These calculated values have been blurred a little, so none is exact

At the approximate HSE06 level, interstitial As diffusion in MoS2 (P63/mmc) (bulk 2H, charge +1, unpaired electrons: 2) (remark: r2SCAN's barrier changed by -0.21 eV from the smaller supercell to the larger, so it may not be converged in the cell's size; If the spin changes on the way, to 0 unpaired electrons, the barrier in r2SCAN could be as low as 0.26 eV; If the spin changes on the way, to 0 unpaired electrons, the barrier in HSE06 could be as low as 0.18 eV) shows a migration barrier (within the (0 0 1) plane) of 0.34 eV. According to approximate r2SCAN, migration of interstitial S in Si (Fd-3m) (diamond-cubic, charge 0) has a hopping barrier for long-range diffusion (in all three dimensions) of 1.23 eV. At the approximate r2SCAN level, Sn_int with charge +2 in CdTe (F-43m) (zinc-blende) shows a migration energy (in all three dimensions) of 0.93 eV. At the approximate r2SCAN level, C substituting O and migrating via a O vacancy, q = 0 in Ga2O3 (C2/m) (β-phase) shows a migration barrier (along [0 1 0]) of 2.48 eV.